compound  symmetry  theory  ε<sub>2</sub>^inter(5 eV)
Zn<sub>3</sub>Au<sub>5</sub>  C2/m  ML-r2SCAN meta-GGA  4.47
La<sub>3</sub>Au<sub>4</sub>Sn<sub>4</sub>  Pm  ML-r2SCAN meta-GGA  7.19